# Values estimated by a neural network for real and hypothetical materials (not simulated directly)

When Cl<sub>23</sub>Cs<sub>7</sub>Fr<sub>7</sub>HgLi<sub>7</sub> (space group P2<sub>1</sub>/m) is calculated with ML-r2SCAN+rVV10, the hole mass is 8 m_e.
We ran ML-optB86b-vdW on Bi<sub>3</sub>TeY<sub>4</sub> (space group I4/mmm) and found that its predicted band gap is 0.0 eV.
We ran ML-DFT-r2SCAN on AlO<sub>2</sub>Te<sub>6</sub>Zn<sub>5</sub>Zr<sub>2</sub> (space group I4/mmm) and found that its formation energy is -1.0 eV/atom.
We ran ML-r2SCAN+rVV10 with HSE06 band edges on the I4/mmm SnF<sub>4</sub> (001)/P-4m2 HgCdTe<sub>2</sub> (001) [zincblende (100)] heterojunction and found that its valence offset (film less substrate) is -5.6 eV.